Calculated results with some random noise added

approximate hybrid DFT (HSE06) run on ordered Hf0.5Zr0.5O2 (Pc, No. 7), F_O–N_O, ordered alloy structure finished: binding energy (positive if they attract) (F_O(-1) + N_O(-1) → F_O–N_O(-2)) = -0.38 eV
approximate hybrid DFT (HSE06) run on baddeleyite (ZrO2), Ca_Zr–Sr_Zr (remark: the host may rearrange around Ca_Zr–Sr_Zr(0); the host may rearrange around Ca_Zr(0); the host may rearrange around Sr_Zr(0)) finished: binding energy (positive if they attract) (between neutral defects) = 1.08 eV
approximate hybrid DFT (HSE06) run on beta-Ga2O3, S_O–Va_O finished: binding energy (positive if they attract) (between neutral defects) = 0.32 eV
approximate hybrid DFT (HSE06) run on α-quartz SiO2 (P3221, No. 154), Hf_Si–Sn_Si (remark: the host may rearrange around Hf_Si–Sn_Si(-1)) finished: binding energy (positive if they attract) (Hf_Si(0) + Sn_Si(-1) → Hf_Si–Sn_Si(-1)) = -0.05 eV
approximate hybrid DFT (HSE06) run on 4H-SiC (P63mc, No. 186), H_i–O_i finished: binding energy (positive if they attract) (H_i(-1) + O_i(0) → H_i–O_i(-1)) = 0.47 eV
approximate hybrid DFT (HSE06) run on diamond cubic Si, C_Si–N_i finished: binding energy (positive if they attract) (between neutral defects) = 1.42 eV
approximate hybrid DFT (HSE06) run on hexagonal BN, B_N–O_N finished: binding energy (positive if they attract) (B_N(-1) + O_N(+1) → B_N–O_N(0)) = 1.19 eV
approximate hybrid DFT (HSE06) run on zircon-type HfSiO4, La_Hf–Va_O finished: binding energy (positive if they attract) (La_Hf(0) + v_O(+2) → La_Hf–v_O(+2)) = 0.94 eV
approximate hybrid DFT (HSE06) run on zircon (ZrSiO4), F_O–Va_O finished: binding energy (positive if they attract) (F_O(+1) + v_O(0) → F_O–v_O(+1)) = 0.45 eV
approximate hybrid DFT (HSE06) run on Si2N2O (Cmc21, No. 36), C_N–N_O finished: binding energy (positive if they attract) (C_N(-1) + N_O(-1) → C_N–N_O(-2)) = -0.95 eV
approximate hybrid DFT (HSE06) run on 2H-MoS2 (P63/mmc, No. 194), C_S–Nb_Mo finished: binding energy (positive if they attract) (C_S(-1) + Nb_Mo(-1) → C_S–Nb_Mo(-2)) = -0.66 eV
approximate hybrid DFT (HSE06) run on ZnTe (F-43m, No. 216), N_Te–N_Te finished: binding energy (positive if they attract) (N_Te(-1) + N_Te(-1) → N_Te–N_Te(-2)) = -0.93 eV